A neutral vacant Br site (Vac_{Br}) in Ca2LaAgAsBr5 [P-3m1, no. 164] (bromine chemical potential at its upper limit) was studied in ML-r²SCAN+rVV10, where its energy of formation equals 3.99 eV.
Within ML-DFT (r2SCAN), a (110)-oriented Ba6In6BN11 surface [P-1, no. 2] is found to have a surface energy of 0.66 J/m^2.
Within ML-r²SCAN+rVV10, a (211)-oriented Li3SnTe4 surface [I-42m, no. 121] is found to have a surface energy of 0.35 J/m^2.
Within ML-r²SCAN+rVV10, ScB3Se3S3 [Pm, no. 6] is found to have an estimated E_gap of 1.30 eV.
amorphous Si52Ca48 oxynitride with 26% N was studied in ML-r²SCAN+rVV10 (remark: a learned potential made the glass), where its material density equals 2.89 g cm⁻³.
AgAuSn6 [R-3, no. 148] was studied in ML-DFT (r2SCAN), where its incompressibility equals 56 GPa.
Within ML-r²SCAN+rVV10 with HSE06 band edges, the rhombohedral CdCN2(01-12)/cubic CdSe(110) interface is found to have a valence-band edge of CdCN2 above that of CdSe of -0.09 eV.
amorphous Hf58Ta29La13 oxide was studied in ML-r²SCAN with HSE06's shift (remark: a learned potential made the glass; this method failed a lab check), where its estimated Tauc gap equals 5.02 eV.
Within ML-r²SCAN+rVV10, amorphous Si42Al36Zr22 oxide (remark: a learned potential made the glass) is found to have a Young's modulus of 96 GPa.
Within ML-r²SCAN+rVV10, SnPoS3 [R3c, no. 161] is found to have a ΔE_f of -0.22 eV/atom.
Zn3Mo2O9 [P21/m, no. 11] was studied in ML-DD-r²SCANH with spin-orbit coupling, where its estimated E_gap equals 5.96 eV.
Within ML-DFT (r2SCAN), Co4Au4Zn [I4/mmm, no. 139] is found to have an unscreened plasma frequency of 5.45 eV.
Within ML-hybrid DFT (HSE06), Ba4Ca6Sc4In6O25 [P-1, no. 2] is found to have an optical permittivity ε_opt of 3.88.
a (110)-oriented LiCo2Ni2 surface [I4/mmm, no. 139] was studied in ML-DFT (r2SCAN), where its surface energy equals 1.77 J/m^2.
orthorhombic ScGe2(001) grown on orthorhombic PbZrO3(001) was studied in ML-r²SCAN+rVV10 (remark: this method failed a lab check), where its work of separation equals 1.37 J/m^2.
the zircon-type HfSiO4(110)/cubic SnTe(100) interface was studied in ML-r²SCAN+rVV10 with HSE06 band edges, where its valence-band edge of HfSiO4 above that of SnTe equals -5.36 eV.
Within ML-DFT (r2SCAN), SiB5C [Cm, no. 8] (remark: without LO-TO splitting) is found to have a maximum zone-center phonon frequency (no LO-TO splitting) of 1210 cm⁻¹.
Within ML-DFT (r2SCAN), the (100) surface of Ca2NbN3 [Cmc21] is found to have an ionization potential (IP) of 3.17 eV.
a-Zr68W9Cu16Si7 was studied in ML-DFT (r2SCAN) (remark: a learned potential made the glass), where its energy of formation ΔE_f equals -0.04 eV/atom.
Within ML-r²SCAN+rVV10, TiSn4O10 [P-421m] is found to have an estimated E_gap of 2.35 eV.
Within ML-DD-RSH-CAM, Cl vacancy in BaClF [P4/nmm] (remark: further charges may be stable) is found to have a (0/-1) charge transition level above the VBM of 7.80 eV.
Within ML-DFT (r2SCAN), ScAlN2 [P-1] is found to have an optical permittivity ε_opt of 5.80.
Within ML-r²SCANh, Tl3AsS4 [Pnma] (remark: without LO-TO splitting) is found to have a maximum zone-center phonon frequency (no LO-TO splitting) of 420 cm⁻¹.
TiZnTc2SeO13 [P-1] was studied in ML-DFT (r2SCAN), where its ΔE_f equals -1.61 eV/atom.
MnZr8Ti7O32 [C2] was studied in ML-hybrid DFT (HSE06), where its estimated E_gap equals 3.64 eV.
Cr(110) on KCl(001) (rock salt structure) was studied in ML-r²SCAN+rVV10 with HSE06 band edges, where its n-type SBH equals 1.82 eV.
HfMo4C5 [P63/mmc] was studied in ML-DFT (r2SCAN), where its rigidity modulus equals 228 GPa.
Li6AlF9 [P-31m, no. 162] was studied in ML-r²SCAN+rVV10, where its estimated E_gap equals 7.71 eV.
Within ML-r²SCAN+rVV10 with HSE06 band edges, cubic CdSe(110) with an α2-Ti3Al(0001) overlayer (remark: this method failed a lab check) is found to have an n-type SBH of -0.44 eV.
N hopping between interstitial positions in BTi4N3 [P63/mmc, no. 194] (path: the easiest) was studied in ML-r²SCAN on a learned potential's paths, where its barrier height for migration equals 1.92 eV.
A neutral vacant S site (Vac_{S}) in Ag2HgGeSe2S2 [P-1, no. 2] (sulfur chemical potential at its upper limit) was studied in ML-DFT (r2SCAN), where its energy of formation equals 1.43 eV.
Within ML-r²SCAN+rVV10, a (102)-oriented BaTe3 surface [P-421m, no. 113] (from the bulk band edges) is found to have an ionization potential (IP) of 4.64 eV.